Estimated by a model fitted to DFT

Q: What does ML-HSE06 give for a complex of one B atom in place of a host Si atom and Be at a site normally held by Si at nearest-neighbour separation in Si2N2O [Cmc21] (remark: shallow levels aren't counted)?
A: The transition level above valence band (-1/-2) is 2.12 eV.

Task: estimate the ML-estimated HSE06 result for a single Cr interstitial with the Zn-on-La substitution as its nearest neighbour in hexagonal La2O3 [P-3m1] (remark: shallow levels aren't counted).
Answer: transition level above valence band (+2/+1) 2.12 eV

Task: estimate the ML-HSE06 result for the Ba_Ti-Nb_Ti pair in rutile TiO2.
Answer: binding energy (positive if they attract) (Ba_Ti(0) + Nb_Ti(+1) → Ba_Ti–Nb_Ti(+1)) 0.09 eV

Q: What does ML-predicted HSE06 give for Fe_Al + V_Al complex carrying total charge -4 in AlN (wurtzite)?
A: The diffusion barrier is 2.3 eV.

Q: What does ML-estimated HSE06 give for a complex of substitutional Na on the Hf sublattice and Sn on the Hf site in baddeleyite-type HfO2?
A: The neutral binding energy is 0.31 eV.

Q: What does ML-predicted r2SCAN give for migration of interstitial Ni in SrTiO3 [I4/mcm] (tetragonal, charge +1)?
A: The migration barrier is 1.66 eV.

Task: estimate the ML-estimated HSE06 result for F occupying one O site and one Si atom in place of a host O atom on neighbouring sites in InGaZnO4 [P2/m] (an ordered alloy) (remark: shallow levels aren't counted).
Answer: +6/+5 charge-state transition energy above the VBM 0.32 eV

Task: estimate the ML-estimated HSE06 result for the Al_Si-V_Si pair in diamond cubic Si [Fd-3m] (remark: shallow levels aren't counted).
Answer: +1/0 ionization level above the VBM 0.21 eV

Task: estimate the ML-estimated HSE06 result for substitutional Cd on the Ga sublattice paired with a Ni_i interstitial in zinc-blende GaP [F-43m].
Answer: binding energy in the neutral charge state 1.17 eV

Q: What does surrogate r2SCAN give for In_C + V_C complex in the -2 charge state in SiC [F-43m] (3C)?
A: The migration barrier is 5.11 eV.

Task: estimate the ML-HSE06 result for Cd on In's site next to Li on In's site in zinc-blende InP [F-43m].
Answer: binding energy (positive if they attract) (Fermi level at the valence band's top) 0.57 eV

Task: estimate the ML-estimated r2SCAN result for interstitial I, q = +3 in Al2O3 [C2/m] (θ-phase).
Answer: energy barrier for diffusion (excluding formation) 1.39 eV

Q: What does surrogate HSE06 give for the Cu_i defect in the first coordination shell of Mg on the Zr sublattice in monoclinic ZrO2?
A: The binding energy associated with Mg_Zr(-2) + Cu_i(-1) → Mg_Zr–Cu_i(-3) is 0.23 eV.

Task: estimate the ML-estimated HSE06 result for Cu in place of one Si atom beside an Al_Si substitution in quartz (SiO2) [P3221].
Answer: reaction energy gain for Al_Si(-1) + Cu_Si(0) → Al_Si–Cu_Si(-1) 0.85 eV

Q: What does ML-HSE06 give for the 1NN complex of one Ni atom in an interstitial position with the Sr-on-In substitution in bixbyite In2O3 [Ia-3] (remark: shallow levels aren't counted)?
A: The transition level above valence band (+2/+1) is 0.04 eV.

Q: What does ML-r2SCAN give for the +4 state of the Mo interstitial in ZnO [P63mc] (wurtzite)?
A: The migration barrier is 1.33 eV.

Q: What does ML-predicted HSE06 give for a complex of an Al_Ga substitution and magnesium substituting for gallium in zinc-blende GaAs [F-43m]?
A: The fixed-charge binding energy (q = -1) is -0.01 eV.

Task: estimate the ML-HSE06 result for Zr on Ge's site next to interstitial C in rutile GeO2 (remark: shallow levels aren't counted).
Answer: (+2/+1) level measured from the valence band maximum 2.1 eV

Q: What does ML-estimated r2SCAN give for Mn hopping via vacancies in TiN [Fm-3m] (rock-salt, on N's site, paired with a vacancy of N)?
A: The rate-limiting migration barrier is 3.82 eV.

Q: What does estimated HSE06 give for a nearest-neighbor pair of fluorine replacing a sulfur atom and fluorine on the sulfur site in zinc-blende ZnS?
A: The energy released by the reaction F_S(-1) + F_S(-1) → F_S–F_S(-2) is 0.21 eV.

Task: estimate the ML-HSE06 result for the Co interstitial and one C atom in place of a host O atom side by side in rhombohedral LaAlO3.
Answer: binding energy of the complex formed via C_O(-1) + Co_i(+1) → C_O–Co_i(0) 1.23 eV

Q: What does estimated HSE06 give for a vacancy of Se next to interstitial Cr in bulk 2H-WSe2 (remark: shallow levels aren't counted)?
A: The +1/0 level, VBM-referenced is 0.73 eV.

Q: What does ML-predicted HSE06 give for the As-on-Be substitution and one Ni atom in place of a host Be atom on neighbouring sites in wurtzite BeO (remark: shallow levels aren't counted)?
A: The +3/+2 ionization level above the VBM is 2.02 eV.

Q: What does ML-HSE06 give for a Na atom at an interstitial site beside Sb on the Al site in zinc-blende AlAs (remark: shallow levels aren't counted)?
A: The transition level for +1/0 relative to the VBM is 2.03 eV.

Q: What does ML-predicted HSE06 give for an extra Na atom between lattice sites as a nearest neighbour of one Na atom in an interstitial position in diamond-cubic Ge [Fd-3m]?
A: The binding energy (positive if they attract) (Fermi level at the valence band's top) is -0.23 eV.

Q: What does ML-HSE06 give for N on interstitial sites in charge state -3 in rutile SnO2?
A: The activation energy for migration is 1.42 eV.

Q: What does ML-HSE06 give for Mg on the In sublattice and S occupying one As site side by side in CuAu-I ordered InGaAs2 (an ordered alloy)?
A: The binding energy (positive if they attract) (Fermi level at the conduction band's bottom) is 0.56 eV.

Task: estimate the surrogate HSE06 result for the B_Ge-C_i pair in SiGe, ordered as zinc blende (the real alloy is random).
Answer: fixed-charge binding energy (q = 0) 1.36 eV

Task: estimate the ML-HSE06 result for a complex of a boron atom occupying a silicon site and substitutional tungsten on the silicon sublattice in hafnon, HfSiO4.
Answer: binding energy (attraction positive) for B_Si(-1) + W_Si(+1) → B_Si–W_Si(0) 0.45 eV

Q: What does ML-HSE06 give for diffusing W interstitials carrying total charge +4 in Y2O3 [Ia-3] (bixbyite)?
A: The migration barrier is 2.16 eV.